Estimated by a model fitted to DFT

crystal, functional, remark, result
Pnma titanium monoboride (101)/Imm2 copper germanium telluride (101), surrogate r2SCAN+rVV10, -, work per unit area to separate the interface into two free surfaces 3.14 J/m^2
P4/mbm yttrium tetraboride (001)/Ibam Ba2ZnSb2 (010), surrogate r2SCAN+rVV10, this method failed a lab check: work of separation, work per unit area to separate the interface into two free surfaces 2.34 J/m^2
Pa-3 FeS2(100) on I41/a SrZnF4(001), surrogate r2SCAN+rVV10, -, work per unit area to separate the interface into two free surfaces 1.15 J/m^2
P-3m1 titanium diselenide (0001)/Fm-3m PaAs (100), surrogate r2SCAN+rVV10, -, work per unit area to separate the interface into two free surfaces 1.18 J/m^2
R-3m KLaO2(0001) on Pmn21 AgCu2PS4(010), surrogate r2SCAN+rVV10, -, work per unit area to separate the interface into two free surfaces 0.32 J/m^2
P2_1/m Zn3Mo2O9 (001)/I4_122 cadmium diarsenide (100), surrogate r2SCAN+rVV10, -, work per unit area to separate the interface into two free surfaces 0.53 J/m^2
ruthenium aluminide (110)/potassium magnesium fluoride (110) interface, surrogate r2SCAN+rVV10, this method failed a lab check: a work of adhesion's change between two substrates, reversible work per unit area to separate the interface into two free surfaces 0.56 J/m^2
I-42m V3S (110)/Pm-3m PrHg (110), surrogate r2SCAN+rVV10, -, work per unit area to separate the interface into two free surfaces 2.09 J/m^2
Cmcm zirconium pentatelluride (010)/R-3m thorium(IV) nitride (0001), surrogate r2SCAN+rVV10, this method failed a lab check: work of separation, work per unit area to separate the interface into two free surfaces 0.46 J/m^2
Cmcm CrB(010) on I4/mcm V5Si3(100), surrogate r2SCAN+rVV10, -, work per unit area to separate the interface into two free surfaces 5.06 J/m^2
Fm-3m Co(111) on P4/nmm BiOI(001), surrogate r2SCAN+rVV10, this method failed a lab check: work of separation, work per unit area to separate the interface into two free surfaces 0.64 J/m^2
palladium (001)/B-terminated scandium diboride (11−21) interface, surrogate r2SCAN+rVV10, "this method has passed no lab check, and failed one on pairs that react", reversible work per unit area to separate the interface into two free surfaces 4.27 J/m^2
nickel monoaluminide (110)/C-terminated Ti3AlC (111) interface, surrogate r2SCAN+rVV10, "this method has passed no lab check, and failed one on pairs that react", reversible work per unit area to separate the interface into two free surfaces 3.67 J/m^2
Fd-3m LuIr2 (111)/Pnma magnesium tetraboride (101), surrogate r2SCAN+rVV10, this method failed a lab check: work of separation, work per unit area to separate the interface into two free surfaces 3.1 J/m^2
Fm-3m palladium (100)/Cmcm Fe3Al2Si4 (001), surrogate r2SCAN+rVV10, -, work per unit area to separate the interface into two free surfaces 4.84 J/m^2
Pmmn copper monotelluride (001)/Pnma nickel germanide (001), surrogate r2SCAN+rVV10, -, work per unit area to separate the interface into two free surfaces 0.66 J/m^2